According to ML-r²SCAN, the As–Zn exchange defect in Zn$_2$SrAs$_2$ in Pnma (charge: 0) has an E$_f$ (close antisite pair) of 3.09 eV.
At the ML-HSE level, the Mn$_3$MgF$_8$(100) surface in Pm$\bar{3}$m (from the bulk band edges) shows an IP of 7.57 eV.